Approximate values: calculated results with some random noise added.

In the approximate HSE06+SOC description of the GaSb$_{0.875}$As$_{0.125}$–Ga$_{0.5625}$Al$_{0.4375}$Sb heterointerface, strained to InAs (001), the valence band offset (GaAs$_{0.125}$Sb$_{0.875}$ relative to Al$_{0.4375}$Ga$_{0.5625}$Sb) is about 0.18 eV.
According to approximate hybrid DFT (HSE06), the metastable (5+/4+) thermodynamic transition level above the valence band edge for C on O's site next to Ti on Hf's site in HfZrO4 (Pc, an ordered alloy) (remark: the host may rearrange around C_O–Ti_Hf(+4)) equals 1.52 eV.
[approximate DFT (r2SCAN)] The solute-vacancy binding energy (positive = attractive) for the Zr–vacancy pair moving on the Rh sublattice in Rh (Fm$\bar{3}$m, fcc) is about 0.2 eV.
For a system consisting of the Zr-Si pair (Zr$_\text{Y}$–Si$_\text{Y}$) in cubic Y$_{2}$O$_{3}$ (Ia$\bar{3}$), the approximate hybrid DFT (HSE06) (−/2−) thermodynamic transition level below the conduction band edge is 0.24 eV.
Question: For the Zn-In pair (Zn$_\text{Ga}$–In$_\text{Ga}$) in wurtzite GaN, what is the E$_{b}$ (positive = bound) for neutral defects in approximate hybrid DFT (HSE06)? Answer: 0.21 eV.
Turning to WSeS on PtTeSe (remark: this method failed a lab check: barrier for holes), the approximate r2SCAN+rVV10 with HSE06 band edges valence band offset (PtTeSe relative to WSeS) amounts to -0.26 eV.
The approximate r2SCAN+rVV10 data give the rigid work of separation for α-In$_{2}$Se$_{3}$ monolayer (tetrahedral In down) on a Sb(0001) electrode as about 0.43 J/m^2.
As for P on Si's site next to interstitial Si in diamond cubic Si (Fd-3m) (remark: P_Si–Si_i(+1) has rearranged away from the named sites), the E$_{b}$ (positive = bound) for Fermi energy at the valence band edge with approximate hybrid DFT (HSE06) comes out at -0.81 eV.
The table lists the approximate hybrid DFT (HSE06) E$_{b}$ (positive = bound) for Zr$_\text{Al}^{0}$ + Zr$_\text{Al}^{+}$ ⇌ (Zr$_\text{Al}$-Zr$_\text{Al}$)$^{+}$ for the Zr-Zr pair (Zr$_\text{Al}$–Zr$_\text{Al}$) in alpha-Al$_{2}$O$_{3}$ as about 0.84 eV.
The approximate DFT (r2SCAN) upper bound to the energy barrier for 2D migration in the (0 1 0) plane for interstitial Ti diffusion in ordered Hf$_{0.5}$Zr$_{0.5}$O$_{2}$ (Pc, ordered ferroelectric, +2 charge state, unpaired electrons: 2) (remark: r2SCAN's barrier changed by +0.37 eV from the smaller supercell to the larger, so it may not be converged in the cell's size; If the spin changes on the way, to 0 unpaired electrons, the barrier in r2SCAN could be as low as 2.49 eV; If the spin changes on the way, to 0 unpaired electrons, the barrier in HSE06 could be as low as 2.69 eV) is about 2.72 eV.
Our approximate dielectric-dependent hybrid+SOC estimate of the conduction band offset (YAl$_{0.5}$Ga$_{0.5}$O$_{3}$ relative to LaAlO$_{3}$) for the LaAlO$_{3}$–YGa$_{0.5}$Al$_{0.5}$O$_{3}$ heterointerface, strained to LaAlO$_{3}$ (001) (remark: this method failed a lab check: barrier for electrons) is 1.60 eV.
With the approximate DFT (r2SCAN) functional, the highest saddle-point energy for solute jumps for F migration by the vacancy mechanism in GaN (P63mc, wurtzite, on N's site, paired with a vacancy of N, charge +3) (remark: The guest and the vacancy have formal charges of one sign, so they may repel, and be kept together only by the definition) works out to about 3.3 eV.
Entry for the P-doped a-Ti$_{0.33}$(Si,Ge)0.67/Si$_{0.5}$Ge$_{0.5}$ contact (sample 2, dopant on Ge site 4 in plane 4, with 1 Ge and 3 Si neighbors): approximate HSE06+SOC segregation energy ΔE$_{seg}$ vs. bulk = -0.73 eV.
Turning to arsenene monolayer on a CoSi$_{2}$(110) electrode (remark: the sheet didn't stay whole), the approximate r2SCAN+rVV10 rigid work of separation amounts to about 1.35 J/m^2.
With exchange and correlation described by approximate DFT (r2SCAN), the ΔE$_{seg}$ (bulk Si → interface) for the Cu interstitial at the interface between GaP and the Si(001) substrate (at a coverage of 1.69 × 10¹⁴ atoms cm⁻²) is -0.05 eV.
Within approximate hybrid DFT (HSE06), the E(Ga site, bulk In$_{0.5}$Ga$_{0.5}$As) − E(main interface site) for the Sn-for-Ga or Sn-for-In substitution at the heterointerface of In$_{0.5}$Ga$_{0.5}$As on (001)-oriented InP (at a coverage of 1.43 × 10¹⁴ atoms cm⁻²) comes to about -0.05 eV.
